Formula & Symmetry & Theory & Plasma frequency [eV] \\
\hline
Cs3Fe3TeP2 & P-31m, no. 162 & ML-DFT-r2SCAN & 1.1 \\
Zr3NbMoAsP4 & P4/mmm, no. 123 & ML-DFT-r2SCAN & 5.1 \\
Li3Sc8CrGa6 & I4/mmm & ML-DFT-r2SCAN & 1.9 \\
Ir2AgGa & P2_1/c, no. 14 & ML-DFT-r2SCAN & 3.4 \\
La3AgC & Pnma & ML-DFT-r2SCAN & 1.9 \\
Ta2Nb2Ga3Pt & P4/mmm, no. 123 & ML-DFT-r2SCAN & 4.2 \\
Ge6NbIr5 & Cmmm, no. 65 & ML-DFT-r2SCAN & 4.2 \\
LaZn3Ga7 & R-3c & ML-DFT-r2SCAN & 4.8 \\
In2B3 & P2_1/c, no. 14 & ML-DFT-r2SCAN & 4.9 \\
Ho2RhSi3 & P63/mmc & ML-DFT-r2SCAN & 2.8 \\
Ag15Co4Ga & P4/mmm, no. 123 & ML-DFT-r2SCAN & 5.0 \\
Sc2GaAl & P4/mmm, no. 123 & ML-DFT-r2SCAN & 3.7 \\
Nb4SbS8 & P2/m, no. 10 & ML-r2SCAN+rVV10 & 2.1 \\
Sr2Pt3CoGa4 & P-4m2, no. 115 & ML-DFT-r2SCAN & 3.3 \\
Y2MgPt4Ga3 & P-4m2, no. 115 & ML-DFT-r2SCAN & 4.3 \\
Y2Zn6Al & C2/m & ML-DFT-r2SCAN & 4.6 \\
CsCr2ZrO8 & P-3m1, no. 164 & ML-r2SCAN+U & 0.9 \\
Y2Sc3Al11GaNi & Cm, no. 8 & ML-DFT-r2SCAN & 3.2 \\
Pt2SnVSe6 & Pmn2_1, no. 31 & ML-r2SCAN+rVV10 & 1.4 \\
TaCu2Au3 & P4/mmm, no. 123 & ML-DFT-r2SCAN & 6.5 \\
TiV4Mo5 & P4/mmm & ML-DFT-r2SCAN & 6.9 \\
Sc2NbIn8 & P4/mmm, no. 123 & ML-DFT-r2SCAN & 4.0 \\
BaYGe4 & Immm, no. 71 & ML-DFT-r2SCAN & 4.2 \\
Ba3Tm3La8 & Immm & ML-DFT-r2SCAN & 1.8 \\